Values estimated by a neural network for materials that may not exist:

At the ML-r2SCAN+rVV10 with HSE06 band edges level, Pm-3m TbMg(100) on I23 Bi12SiO20(110) (remark: this method failed a lab check; 4f levels left out) shows an electron barrier of 0.87 eV.
According to ML-r2SCAN+rVV10 with HSE06 band edges, Fm-3m TiN(100) on P21/c ZnAs2(100) (remark: this method failed a lab check) has an electron barrier of 0.40 eV.
At the ML-r2SCAN+rVV10 with HSE06 band edges level, a TaB(010) contact to Nb$_2$Se$_9$(010) (remark: this method failed a lab check) shows an electron barrier of 0.68 eV.
According to ML-r2SCAN+rVV10 with HSE06 band edges, a WSi$_2$(110) contact to ZnSe(111)B, fit 4 (remark: this method failed a lab check) has an electron barrier of 1.06 eV.